Estimates for ideal, clean interfaces

We ran ML-estimated r2SCAN+rVV10 on cubic LaNi2(100) grown on hexagonal AlN(11-20) (remark: this method failed a lab check: work of separation) and found that its work of interfacial separation is 2.28 J m⁻².
We ran ML-estimated r2SCAN+rVV10 on P6/mmm SrPd5(11-21) on I4/mmm TiH2(101) and found that its work of interfacial separation is 2.64 J m⁻².
When cubic V3Si(110) grown on tetragonal TaMoN(001) is calculated with ML-estimated r2SCAN+rVV10, the work of interfacial separation is 3.31 J m⁻².
When hexagonal Zr(10-11) grown on hexagonal close-packed Lu(10-10) is calculated with ML-estimated r2SCAN+rVV10, the work of interfacial separation is 3.07 J m⁻².
We ran ML-estimated r2SCAN+rVV10 on hexagonal LaCu2(0001) grown on tetragonal Bi2O2Se(103) (remark: this method failed a lab check: work of separation) and found that its work of interfacial separation is 2.68 J m⁻².
When cubic RuAl(111) grown on hexagonal Ho(10-11) is calculated with ML-estimated r2SCAN+rVV10, the work of interfacial separation is 4.33 J m⁻².
When trigonal MgBe2N2(10-11) grown on orthorhombic perovskite BaTiO3(010) is calculated with ML-estimated r2SCAN+rVV10, the work of interfacial separation is 0.8 J m⁻².
We ran ML-estimated r2SCAN+rVV10 on P-43n Ag3PO4(100) on I4mm Pb2ZrTiO6(110) [perovskite (100)] and found that its work of interfacial separation is 1.47 J m⁻².